Estimates, from a fitted model

# ML-estimated highest Γ-point phonon frequency [cm-1]; ML-estimated modulus of rigidity [GPa]; ML-estimated thermal conductivity λ [W/(m K)]; ML-estimated Debye characteristic temperature [K]
Te2CdCl 212 11.5 0.77 153
BeGeP2 602 67 56 554
Rb4CdP2 340 7.2 1.07 153
Ba3Ta2CoTe9 220 16.0 0.498 154
Pr2Nd2WSe2S6 357 34.6 0.94 261
CsNiB2 1109 27.6 15.0 264
TlGa 125 7.7 37.7 106
Ce2Fe10NiSb24P 292 57 1.74 298
diphosphorus trisulfide (P2S3) (No. 56) 559 11.4 3.08 229
Cs2FeMn(CO)6 1827 20.9 1.88 299
NaSn2Si2 355 20.8 14.3 260
cesium hexabromoselenate(IV) (Cs2SeBr6) 220 7.1 0.498 125
DyFe3La4O12 672 71 3.47 433
MnCrO2 518 58 6.5 481
I-42d KHoTe2 153 18.4 1.95 186
Ta4InSe8 293 33.1 1.31 201
Gd2Zr0.25Ti0.75O5 (No. 62) 800 69 2.18 431
YSnSe3 235 19.3 1.02 199
H7SeIO10 2795 10.5 1.20 271
ZnH2CBrO3 3327 14.1 1.41 279
Li4Be3P3BrO12 1177 44.8 3.77 591
Li0.4Ni0.6O 605 59 7.8 511
RbBrCl6 412 4.34 0.64 139
orthorhombic GdCoO3 668 93 5.5 465